| crystal | space group | case | method | remark | result |
|---|---|---|---|---|---|
| ScCu/Si(110) interface | - | - | ML-r2SCAN with HSE06 band edges | this method failed a lab check | n-type Schottky barrier 0.3 eV |
| MgPtIrO6 | P-31c | - | ML-DFT-r2SCAN | without LO-TO splitting | highest-frequency Γ mode without LO–TO splitting 689 cm-1 |
| SrBi2GeO6 | P-1 | - | ML-DFT-r2SCAN | - | m<sub>h</sub>* 4 m_e |
| LaPt<sub>4</sub>B | P6/mmm, no. 191 | - | ML-r2SCAN, quasi-harmonic to first order | - | r2SCAN-calculated average linear thermal expansivity at room temperature 10 ppm/K |
| Sr<sub>4</sub>Pd<sub>4</sub>Si<sub>3</sub> | C2/c, no. 15 | - | ML-DFT-PBEsol | - | intrinsic resistivity at 300 K 83 μΩ-cm |
| Ag<sub>85</sub>Sb<sub>15</sub> metallic glass | - | - | ML-DFT-r2SCAN | a learned potential made the glass | ε<sub>s</sub> 20 |
| ordered HfTa<sub>0.5</sub>Nb<sub>2.5</sub> | I4/mmm, no. 139 | - | ML-DFT-r2SCAN | - | B<sub>0</sub> 151 GPa |
| ZrB<sub>12</sub>/GaSb(100) interface | - | - | ML-DFT-r2SCAN | - | interface energy 1.4 J/m^2 |
| Zn<sub>0.8125</sub>Cd<sub>0.1875</sub>S<sub>0.25</sub>Se<sub>0.75</sub>/Si<sub>0.15625</sub>Ge<sub>0.84375</sub> grown on Ge(001) | - | - | ML-HSE06 + spin-orbit coupling | this method failed a lab check | valence band lineup (Zn<sub>0.8125</sub>Cd<sub>0.1875</sub>S<sub>0.25</sub>Se<sub>0.75</sub> measured from Si<sub>0.15625</sub>Ge<sub>0.84375</sub>) -1.5 eV |
| TiSi<sub>2</sub>/AlGaN<sub>2</sub>(000-1) interface | - | - | ML-r2SCAN with HSE06 band edges | this method failed a lab check | n-type Schottky barrier 1.4 eV |
| (10-10)-oriented Ru<sub>3</sub>AlC surface | P-6m2, no. 187 | - | ML-DFT-r2SCAN | - | surface formation energy 2.3 J/m^2 |
| Rb3Ba2USe6 | C2/m | - | ML-r2SCAN+rVV10 | - | formation enthalpy -1.8 eV atom⁻¹ |
| (112)-oriented NaEu<sub>3</sub>Ti<sub>4</sub>O<sub>12</sub> surface | P4mm, no. 99 | - | ML-DFT-r2SCAN | - | work function 3.6 eV |
| a-As<sub>10</sub>Ge<sub>41</sub>Te<sub>49</sub> | - | - | ML-DFT-r2SCAN | a learned potential made the glass | ε<sub>s</sub> 28 |
| NbSe<sub>2</sub>–1L α-In<sub>2</sub>Se<sub>3</sub> (octahedral In down) interface | - | - | ML-r2SCAN+rVV10 with HSE06 band edges | this method failed a lab check | n-type Schottky barrier 0.3 eV |
| cubic ZrIr<sub>3</sub>(100)/cubic RbGeI<sub>3</sub>(100) Schottky contact | - | - | ML-r2SCAN+rVV10 with HSE06 band edges | this method failed a lab check | n-type Schottky barrier 0.8 eV |
| a-Si<sub>0.5</sub>Sc<sub>0.24</sub>Y<sub>0.14</sub>La<sub>0.12</sub>O<sub>1.75</sub> | - | - | ML-DFT-r2SCAN | a learned potential made the glass | formation energy per atom -3.3 eV atom⁻¹ |
| a-SiAlO<sub>x</sub>N<sub>y</sub> (Si:Al = 88:12, O:N = 70:30) | - | - | ML-DFT-r2SCAN | a learned potential made the glass | predicted gap with tail states 3.9 eV |
| MgZn<sub>5</sub>Rh | P4/mmm, no. 123 | - | ML-DFT-r2SCAN | - | modulus of elasticity in shear 35 GPa |
| amorphous Co72B22Ta6 | - | - | ML-DFT-r2SCAN | a learned potential made the glass | formation energy per atom 0.0 eV atom⁻¹ |
| LiGaS2 | P3m1 | (21-30) surface | ML-r2SCAN+rVV10 | - | ionisation energy 5.9 eV |
| Ba<sub>3</sub>Sn<sub>2</sub>O<sub>7</sub> | P2<sub>1</sub>/c, no. 14 | - | ML-r2SCAN+rVV10 | without LO-TO splitting | highest-frequency Γ mode without LO–TO splitting 712 cm-1 |
| a-AlErO<sub>3</sub> in contact with GaN | - | - | ML-r2SCAN with hybrid band edges | a learned potential made the glass; this method failed a lab check; 4f levels left out | conduction band offset (AlErO<sub>3</sub> relative to GaN) 1.9 eV |
| Zr<sub>2</sub>O<sub>3</sub>(TeO<sub>3</sub>) | P2<sub>1</sub>, no. 4 | - | ML-DFT-HSE06 | - | predicted energy band gap 4.5 eV |